# Output of a DFT surrogate (not first-principles results)

## Ge3 Si1 (P-6)
ML-r2SCAN meta-GGA results
remark: without LO-TO splitting
highest-frequency Γ mode without LO–TO splitting: 415 cm-1

## Ba(110) on a rock salt-structured MgO(001) substrate
ML-r²SCAN+rVV10 with HSE06 band edges results
Schottky barrier height for electrons: 2.09 eV

## Ge1 Sb2 Te4 (R-3m), migration of the germanium vacancy, ion charge: 2, path: the easiest
ML-r²SCAN+rVV10 on a learned potential's paths results
migration energy: 1.49 eV

## amorphous 30.7La₂O₃-61.4ZrO₂-7.8ZnO (mol%)
ML-r²SCAN+rVV10 results
remark: a learned potential made the glass
ρ: 5.87 g/cm^3

## amorphous SiO2/HfO2 with an oxide layer of 75% Al and 25% Tc
ML-r2SCAN meta-GGA results
remark: a learned potential made the glass; this method failed a lab check; the HfO2 is largely crystalline
Vth shift: 0.041 V

## As4 Hf3 Pd4 (Pm)
ML-r2SCAN meta-GGA results
formation energy from the elements: -0.84 eV atom⁻¹

## Ga₀.₃₇₅Al₀.₆₂₅N/Ga₀.₇₅In₀.₂₅N heterostructure on a (10−10) In₀.₁₂₅Ga₀.₈₇₅N substrate
ML-HSE06 + spin-orbit coupling results
remark: this method failed a lab check
valence band step from the second layer to the first layer: -0.42 eV

## As1 Ba3 O1 (P6₃/mmc)
ML-r2SCAN meta-GGA results
bulk elastic modulus: 32.7 GPa

## In2 Ni1 O12 Tl2 V2 (C2/c)
ML-r²SCAN+U and HSE06 results
electronic dielectric constant: 4.50

## Ga2 O3 Si1 (Pnma), neutral silicon-site vacancy (V_Si), Si-rich
ML-r2SCAN meta-GGA results
defect formation enthalpy ΔHf: 5.15 eV

## Ac1 N1 O2 Zr1(110) slab (Pc), from the bulk band edges
ML-r2SCAN meta-GGA results
ionization energy: 4.20 eV

## F7 Ta1 Xe1 (P-1)
ML-DD-RSH-CAM with spin-orbit coupling results
predicted Eg: 8.41 eV

## ScPd2Ga on c-BN(001)
ML-r²SCAN with HSE06 band edges results
remark: this method failed a lab check
Schottky barrier height for electrons: 3.11 eV

## NiAl(110) [Pm-3m]/BaO(100) [Fm-3m] stack
ML-r²SCAN+rVV10 with HSE06 band edges results
remark: this method failed a lab check
Schottky barrier height for electrons: 0.55 eV

## O12 Pa1 Rb2 U3 (R-3m)
ML-r2SCAN meta-GGA results
formation energy from the elements: -3.28 eV atom⁻¹

## BaLa2ZnTeS4 (I4/mcm), at 300 K
ML-r2SCAN meta-GGA results
isotopically pure lattice thermal conductivity: 1.35 W m⁻¹ K⁻¹